Output of a DFT surrogate for possibly hypothetical materials (not calculations).

Calculations on Sr8Cu23RuO32 (I-4m2) with ML-r²SCAN yield a modulus of elasticity in shear of 54 GPa. Calculations on YBeGa<sub>2</sub> (P4/mmm, tetragonal) with ML-GGA-PBEsol yield a modulus of elasticity in shear of 59 GPa. With ML-r²SCAN, we obtain for La<sub>2</sub>RhSn<sub>2</sub> (I4/mmm, tetragonal) a modulus of elasticity in shear of 27.5 GPa. With ML-GGA-PBEsol, we obtain for Sc<sub>2</sub>Mn<sub>10</sub>Ga<sub>3</sub>Si<sub>7</sub> (P6<sub>3</sub>mc, hexagonal) a modulus of elasticity in shear of 109 GPa. Calculations on Ni2AuMg6 (C2/c) with ML-r²SCAN yield a modulus of elasticity in shear of 28.4 GPa. With ML-r²SCAN, we obtain for Ta<sub>2</sub>NiAl<sub>3</sub> (R-3m, rhombohedral) a modulus of elasticity in shear of 133 GPa. With ML-r²SCAN+rVV10, we obtain for C6H14ClNO5 (P21) a modulus of elasticity in shear of 7.6 GPa. Calculations on BaRu2H6 (P41212) with ML-r²SCAN yield a modulus of elasticity in shear of 40.7 GPa.